Estimates, from a fitted model

For each compound: ML-estimated energy of formation [eV/atom]; ML-estimated Debye temperature [K]; ML-estimated coefficient of thermal expansion [10⁻⁶/K]; ML-estimated volume per atom [Å^3]
AlH12Br0.12Cl2.88O6: -1.27 320 30 11.23
SrLiN: -0.60 370 15 17.35
CdPt: -0.38 230 14 16.60
HfN1.3034C0.0266: -1.78 450 7.6 10.79
CeAs2O7: -2.11 340 8.0 14.52
BaSiI6: -1.04 110 29 41.8
Cs2KYCl6: -2.51 180 32 34.2
YbO3Rh: -2.32 390 8 11.06
Ru2O3: -1.00 530 7.2 10.34
RhBr3: -0.59 160 23 25.5
Li2CaBr4: -2.06 210 36 26.0
K3ReO5: -1.97 250 29 17.25
La4SiO5: -3.24 340 12 18.18
Ba3Ge2Se5: -1.50 200 14 30.9
ClORh: -0.87 260 12 16.10
Rb2NaPrCl6: -2.43 190 32 31.0
ScMnHO2: -2.34 490 11 10.59
LaZn3: -0.36 270 16 20.6
orthorhombic Cr8O (#29): -0.28 520 10 11.66
MnHg3I5Br3: -0.52 94 27 36.5
AlOF: -3.73 830 7.5 9.65
IF3: -1.33 170 35 17.30
ScFeGa4: -0.41 370 15 15.89
Mg3Nb2Br6Cl10: -1.57 170 28 26.9